* amorphous W69Mg31 oxynitride with 85% N: ML-r2SCAN with HSE06's shift (remark: a learned potential made the glass; this method failed a lab check) estimated E_Tauc 2.90 eV
* melt-quenched amorphous MgSiSbTe (atomic ratio Mg:Si:Sb:Te = 9:11:10:70): ML-r2SCAN with HSE06's shift (remark: a learned potential made the glass; this method failed a lab check) estimated E_Tauc 0.91 eV
* melt-quenched amorphous TeSe (atomic ratio Te:Se = 79:21): ML-r2SCAN with HSE06's shift (remark: a learned potential made the glass; this method failed a lab check) estimated E_Tauc 0.55 eV
* amorphous Si61Al27Co12 oxynitride with 45% N: ML-r2SCAN with HSE06's shift (remark: a learned potential made the glass; this method failed a lab check) estimated E_Tauc 4.10 eV